Properties predicted by machine learning.

According to ML-r2SCAN+rVV10 with HSE06 band edges, monolayer SnS2 on VTe2 (remark: this method failed a lab check) has an electron Schottky barrier of 0.26 eV.

At the ML-r2SCAN+rVV10 with HSE06 band edges level, monolayer MoTe2 on PtTe2 (remark: this method failed a lab check) shows an electron Schottky barrier of 0.62 eV.

According to ML-r2SCAN+rVV10 with HSE06 band edges, monolayer WSSe (S side down) on Zn(0001) (remark: this method failed a lab check) has an electron Schottky barrier of 0.37 eV.

At the ML-r2SCAN+rVV10 with HSE06 band edges level, single-layer MoSi2N4 on a Sn(100) electrode (remark: this method failed a lab check) shows an electron Schottky barrier of 0.44 eV.

According to ML-r2SCAN+rVV10 with HSE06 band edges, single-layer WSSe (Se side down) on a Sb(01-12) electrode (remark: this method failed a lab check) has an electron Schottky barrier of 0.94 eV.

According to ML-r2SCAN+rVV10 with HSE06 band edges, monolayer MoTe2 on NbSe2 (remark: this method failed a lab check) has an electron Schottky barrier of 1.37 eV.

At the ML-r2SCAN+rVV10 with HSE06 band edges level, single-layer GeS on a NiAl(110) electrode (remark: this method failed a lab check) shows an electron Schottky barrier of 1.15 eV.

At the ML-r2SCAN+rVV10 with HSE06 band edges level, single-layer MoSSe (S side down) on a TiN(110) electrode (remark: this method failed a lab check) shows an electron Schottky barrier of 0.31 eV.

According to ML-r2SCAN+rVV10 with HSE06 band edges, single-layer MoTe2 on an Ag(111) electrode (remark: this method failed a lab check) has an electron Schottky barrier of 0.42 eV.

At the ML-r2SCAN+rVV10 with HSE06 band edges level, single-layer InSe on a Mo(110) electrode (remark: this method failed a lab check) shows an electron Schottky barrier of 1.00 eV.

At the ML-r2SCAN+rVV10 with HSE06 band edges level, monolayer Sb2Te3 on VSe2 (remark: this method failed a lab check) shows an electron Schottky barrier of 0.42 eV.

According to ML-r2SCAN+rVV10 with HSE06 band edges, single-layer MoSi2N4 on a CuZn(110) electrode (remark: this method failed a lab check) has an electron Schottky barrier of 0.86 eV.

At the ML-r2SCAN+rVV10 with HSE06 band edges level, single-layer MoSi2N4 on an Ag(111) electrode (remark: this method failed a lab check) shows an electron Schottky barrier of 0.12 eV.

According to ML-r2SCAN+rVV10 with HSE06 band edges, single-layer GaS on a MoSi2(110) electrode (remark: this method failed a lab check) has an electron Schottky barrier of 0.54 eV.

At the ML-r2SCAN+rVV10 with HSE06 band edges level, single-layer MoSSe (Se side down) on an As(01-12) electrode (remark: this method failed a lab check) shows an electron Schottky barrier of 0.83 eV.

According to ML-r2SCAN+rVV10 with HSE06 band edges, monolayer ZrSe3 on VTe2 (remark: this method failed a lab check) has an electron Schottky barrier of 0.42 eV.